Approximate values from a learned model for known or invented materials.

We ran ML-DFT-r2SCAN on non-crystalline Zr–Sn–O (17.7 at.% Zr, 15.7 at.% Sn and 66.7 at.% O) (remark: a learned potential made the glass) and found that its ε_s is 18.4.
When Sc3GaS6 (Pnnm) is calculated with ML-DFT-r2SCAN, the mean κ_lat at 300 K with no phonon–isotope scattering (r2SCAN phonon BTE) is 1.81 W/(m·K).
We ran ML-DFT-r2SCAN on Ru3Rh2 (P21/m) and found that its Drude plasma frequency is 6.62 eV.
We ran ML-r²SCAN+rVV10 with HSE06 band edges on the AuAl2 (111)/α-In2Se3 monolayer (tetrahedral In down) junction (remark: this method failed a lab check) and found that its barrier height Φ_Bn is 0.15 eV.
When the (001) surface of BaWS4 (I41/acd) is calculated with ML-DFT-r2SCAN, the E_vac − E_VBM is 6.47 eV.
When KCoTe2 (P21/c) is calculated with ML-r²SCAN+rVV10, the predicted E_gap is 0.33 eV.
When C10H15AuClOP (P-1) is calculated with ML-r²SCAN+rVV10, the effective hole mass is 7.2 m_0.
When Ti3In (P21/m) is calculated with ML-DFT-r2SCAN, the compression modulus is 105 GPa.
We ran ML-DFT-r2SCAN on NiRh2Pt9 (P4/mmm) and found that its Drude plasma frequency is 5.80 eV.
When Ba6RhS (R-3) is calculated with ML-DFT-r2SCAN, the compression modulus is 12.4 GPa.
We ran ML-DFT-r2SCAN on Ta2NbC2 (Fmm2) and found that its G-modulus is 153 GPa.
When TiVIn2 (R3m) is calculated with ML-DFT-r2SCAN, the average linear thermal expansivity at T = 300 K is 12.6 ppm/°C.
When the (001) surface of MgAu2Sn2 (I4/mmm) is calculated with ML-r²SCAN+rVV10, the work function is 4.42 eV.
We ran ML-r²SCAN+rVV10 with HSE06 band edges on the Ti (0001)/HfS2 monolayer junction (remark: this method failed a lab check) and found that its barrier height Φ_Bn is 0.56 eV.
We ran ML-r²SCAN+rVV10 on P63/mmc Sr(0001) on P63/m PrBr3(10-10) (remark: this method failed a lab check) and found that its ideal work of separation (W_sep) is 0.57 J/m^2.
When MgGa4Sb4Se (R3m) is calculated with ML-r²SCAN+rVV10, the predicted E_gap is 0.63 eV.
When a (001) slab of Bi3SnS6 (P21/m) is calculated with ML-RPBE, the COOH adsorption energy using the revised PBE functional of Hammer, Hansen and Nørskov is 0.02 eV.
We ran ML-DFT-r2SCAN on K4Cu2Te2S (I-42m) (remark: without LO-TO splitting) and found that its top zone-centre optical mode is 301 cm-1.
When AgNiFe9F30 (P-1) is calculated with ML-r²SCAN+U and HSE06, the ε(0) is 7.5.
When a (011) slab of SnO(TeO4) (Pnma) is calculated with ML-DFT-r2SCAN, the E_vac − E_VBM is 7.77 eV.
When InFSe (P21/c) is calculated with ML-DFT-HSE06, the ε_∞ is 5.08.
We ran ML-DFT-r2SCAN on MnH2C4O4 (C2/c) and found that its m_e* is 5.5 m_0.
We ran ML-DFT-HSE06 on MgMnS2 (Pmn21) and found that its ε_∞ is 4.34.
We ran ML-DFT-HSE06 on Mg6Ge9N16 (P2) and found that its predicted E_gap is 3.65 eV.